Properties predicted by machine learning for materials that may not exist

[ML-r2SCAN+rVV10] C14H18CaO6 (P21/c): single-crystal elastic constant C12 = 12 GPa
[ML-DFT-r2SCAN] Ti8Fe2Rh (C2/m): single-crystal elastic constant C12 = 94 GPa
[ML-DFT-r2SCAN] Sr5Mo2Se7 (P-1): single-crystal elastic constant C12 = 28 GPa
[ML-DFT-r2SCAN] Na2IrO3 (P-1): single-crystal elastic constant C12 = 67 GPa
[ML-DFT-r2SCAN] SnCoZn2 (I4/mmm): single-crystal elastic constant C12 = 74 GPa
[ML-DFT-r2SCAN] Cs2H2SiAs4O14 (P-1): single-crystal elastic constant C12 = 21 GPa
[ML-r2SCAN+rVV10] MnGeS4 (P2/m): single-crystal elastic constant C12 = 37 GPa
[ML-DFT-r2SCAN] Pt2AgAu9 (P-4m2): single-crystal elastic constant C12 = 149 GPa
[ML-DFT-r2SCAN] Hf9Sc2Ni3Pt3 (P4mm): single-crystal elastic constant C12 = 97 GPa
[ML-DFT-r2SCAN] MgBe6V2O12 (P21): single-crystal elastic constant C12 = 102 GPa
[ML-DFT-r2SCAN] GdTl3B2 (P6/mmm): single-crystal elastic constant C12 = 43 GPa
[ML-DFT-r2SCAN] Pd4In3Ge (Im-3m): single-crystal elastic constant C12 = 116 GPa
[ML-DFT-r2SCAN] Sr2BiAu3Ge4 (P-4m2): single-crystal elastic constant C12 = 58 GPa
[ML-r2SCAN+rVV10] La3Bi2Se (C2/m): single-crystal elastic constant C12 = 26 GPa
[ML-r2SCAN+U and HSE06] MnSc2GeO6 (R3): single-crystal elastic constant C12 = 161 GPa
[ML-r2SCAN+rVV10] Li(O2)F3 (P2/m): single-crystal elastic constant C12 = 13 GPa
[ML-DFT-r2SCAN] Zn2PdO4 (Imma): single-crystal elastic constant C12 = 108 GPa
[ML-r2SCAN+rVV10] Sr4SnP4 (P42/nmc): single-crystal elastic constant C12 = 36 GPa
[ML-DFT-r2SCAN] MnTiVS4 (Cm): single-crystal elastic constant C12 = 37 GPa
[ML-DFT-r2SCAN] Zr2W2Co (P42/n): single-crystal elastic constant C12 = 138 GPa
[ML-DFT-r2SCAN] La2VGaC2 (R3m): single-crystal elastic constant C12 = 53 GPa
[ML-r2SCAN+rVV10] Pr4SbTe3 (I4/mmm): single-crystal elastic constant C12 = 12 GPa
[ML-DFT-r2SCAN] YRhAl4Ge2 (R-3m): single-crystal elastic constant C12 = 66 GPa
[ML-r2SCAN+rVV10] K3InS3 (C2/m): single-crystal elastic constant C12 = 16 GPa
[ML-DFT-r2SCAN] K2ZrSi3O9 (P63/m): single-crystal elastic constant C12 = 31 GPa
[ML-DFT-r2SCAN] La3Rh2Pt2Ge4 (Immm): single-crystal elastic constant C12 = 89 GPa
[ML-DFT-r2SCAN] Mn2RhSi (Amm2): single-crystal elastic constant C12 = 112 GPa
[ML-DFT-r2SCAN] Zr2Zn2Sn (Cmmm): single-crystal elastic constant C12 = 76 GPa
[ML-DFT-r2SCAN] MgAu2O4 (R-3m): single-crystal elastic constant C12 = 94 GPa
[ML-DFT-r2SCAN] La16Zr3Ti3O16 (P-6m2): single-crystal elastic constant C12 = 69 GPa
[ML-DFT-r2SCAN] Sr2Pd2Ag (P4/mbm): single-crystal elastic constant C12 = 46 GPa
[ML-DFT-r2SCAN] Cr2IrB2 (Pnnm): single-crystal elastic constant C12 = 150 GPa